Values estimated by a neural network for real and hypothetical materials:

When NbCa3P4 (P4/mmm) is calculated with ML-DFT-r2SCAN, the R(550 nm) is 39.6 %. When K2ScAlSe4 (R-3m) is calculated with ML-r2SCAN+rVV10, the widest gap in the phonon density of states is 15 cm⁻¹.